## fcc Cu(100) contact on tetragonal SnO2(110)
ML-r2SCAN+rVV10 with HSE06 band edges results
remark: this method failed a lab check
n-type Schottky barrier: -0.15 eV

## LaIrPdSn2 intermetallic (P2_1/m, monoclinic)
ML-r2SCAN, quasi-harmonic to first order results
r2SCAN-calculated average linear thermal expansivity at T = 300 K: 10.4 ppm/°C

## InTi2O5 (Cmcm), (001) surface
ML-DFT (r2SCAN) results
work function Φ: 3.91 eV

## cubic SrCl2(111)/trigonal SrMg2N2(10-11)
ML-r2SCAN+rVV10 with HSE06 band edges results
valence band offset (SrCl2 relative to SrMg2N2): -4.55 eV

## β-Al1.5In0.25Ga0.25O3/β-Al0.75Ga1.25O3 on β-Al0.5Ga1.5O3(010)
an ML model of a dielectric-dependent hybrid + SOC results
remark: this method failed a lab check
conduction band offset (β-Al0.75Ga1.25O3 relative to β-Al1.5In0.25Ga0.25O3): -0.17 eV

## Er2Pt/AlGaN2(0001) stack
ML-r2SCAN with HSE06 band edges results
remark: this method failed a lab check; 4f levels left out
n-type Schottky barrier: 1.20 eV

## GaN covered by amorphous Ti0.9Ca0.1O1.9
ML-r2SCAN with hybrid band edges results
remark: a learned potential made the glass; this method failed a lab check
electron barrier height: 0.72 eV

## iron indium oxide FeIn31O32 (I4mm, tetragonal), (213) surface
ML-DFT (r2SCAN) results
surface energy: 0.78 J/m^2

## Y3AlSb4 (Cmmm)
ML-r2SCAN+rVV10 results
B_0: 64 GPa

## hafnium vanadium nitride Hf2V3N5 (C2/m, monoclinic), (101) surface
ML-DFT (r2SCAN) results
surface energy: 1.55 J/m^2

## YMg3Al12Ir4 intermetallic (Cmcm, orthorhombic), (110) surface
an ML model of the study of adsorption in HSE06 (starting from r2SCAN's structures) results
H adsorption energy (HSE06): -0.61 eV

## Rh(001) in contact with Ti-terminated 211 MAX-structured Ti2AlN(0001)
ML-r2SCAN+rVV10 results
remark: this method failed a lab check
work of interfacial separation per unit area: 6.56 J/m^2

## calcium indium sulfide (100) surface (P2_1/c, monoclinic)
ML-DFT (r2SCAN) results
E_vac − E_VBM: 6.23 eV

## AgTaO3/SrZrO3 interface grown on BaSn0.25Ge0.75O3(001)
an ML model of a dielectric-dependent hybrid + SOC results
remark: this method failed a lab check
conduction band offset (SrZrO3 relative to AgTaO3): 1.63 eV

## Mn2TeSe (I-42d, tetragonal)
ML-hybrid DFT (HSE06) results
high-frequency dielectric constant ε_∞: 5.89

## Zn2Sn2SbP3 (P2221), (010) surface
ML-DFT (r2SCAN) results
E_vac − E_VBM: 5.05 eV

## Pt3Cr gate on amorphous Al2O3
ML-DFT (r2SCAN) results
remark: a learned potential made the glass
unrelaxed interfacial separation energy per unit area: 1.62 J/m^2

## In0.3125Al0.6875As0.5625Sb0.4375/AlSb interface grown on GaSb(001)
ML-HSE06 + SOC results
remark: this method failed a lab check
valence band offset (In0.3125Al0.6875As0.5625Sb0.4375 relative to AlSb): -0.12 eV

## In0.9375Ga0.0625As/In0.3125Al0.6875As interface grown on GaAs(001)
ML-HSE06 + SOC results
remark: this method failed a lab check
valence band offset (In0.9375Ga0.0625As relative to In0.3125Al0.6875As): 0.54 eV

## a-Si0.16Sb0.14S0.7
an ML model of a learned potential results
mass density (ρ): 2.56 g/cm^3

## ZrSiTe/monolayer ZrSe2 contact
ML-r2SCAN+rVV10 with HSE06 band edges results
remark: this method failed a lab check
n-type Schottky barrier: 0.28 eV

## amorphous Ga21Ni8Se71
ML-DFT (r2SCAN) results
remark: a learned potential made the glass
ε_s: 12.1

## MgGa2TeO6 (C2/c)
ML-DFT (r2SCAN) results
m_h*: 3.5 m0

## BL LuHCl
ML-r2SCAN+rVV10 results
remark: this method failed a lab check
separation work: 0.236 J/m^2